In place of calculations or measurements, all entries below give a machine-learned model's estimate of what the named method would yield. Some random noise has been added.

With ML-predicted HSE06, the binding energy (positive if they attract) (between neutral defects) for the Sc-Cu pair (Sc_{i}–Cu_{i}) in beta-Ga2O3 is -0.9 eV.
If you need the E<sub>b</sub> (isolated defects minus complex) for neutral defects for Bi<sub>C</sub>-O<sub>i</sub> in zinc-blende carborundum, ML-predicted HSE06 gives about 1.6 eV.
In this work, the E_bind (energy released on pairing) for neutral pair from neutral constituents for a substitutional H impurity at the O site adjacent to a substitutional Li impurity at the N site in orthorhombic disilicon dinitride oxide (Si2N2O) (#36) at the ML-predicted HSE06 level is 0.72 eV.
[ML-predicted HSE06] The binding energy (positive if they attract) (between neutral defects) for interstitial zinc next to interstitial lithium (Zn_{i}–Li_{i}) in MgO is about 1.7 eV.
For an interstitial W atom paired with a Te dopant on an O site (W_i–Te_O) in α-quartz GeO2 (P3121), the ML-predicted HSE06 binding energy of the complex (positive means attraction) for neutral defects is -1.1 eV.
Our ML-predicted HSE06 estimate of the E_bind for neutral pair from neutral constituents (positive means attraction) for a nearest-neighbor Si_{In}–Ta_{In} pair in bixbyite In₂O₃ is -0.68 eV.
Evaluating the binding energy (positive if they attract) (between neutral defects) for the germanium-sodium pair (GeZr–NaZr) in monoclinic zirconium dioxide (P21/c, monoclinic) with ML-predicted HSE06 gives about -0.2 eV.
According to ML-predicted HSE06, the pair binding energy for neutral pair from neutral constituents (energy released on pairing) for the Ni<sub>W</sub>–Mo<sub>i</sub> pair in 2H-tungsten(IV) selenide (P6<sub>3</sub>/mmc) equals 3.8 eV.
Turning to the manganese-oxygen pair ($\mathrm{Mn_{Hf}}$–$\mathrm{O_{i}}$) in ordered Hf$_{0.5}$Zr$_{0.5}$O$_2$ (Pc, monoclinic, chemically ordered alloy), the ML-predicted HSE06 binding energy (positive if they attract) (between neutral defects) amounts to 0.8 eV.
For reference, the ML-predicted HSE06 neutral-pair binding energy for antimony at a site normally held by Se and the titanium-on-Mo substitution on neighbouring sites in single-layer MoSe₂ is 0.2 eV.
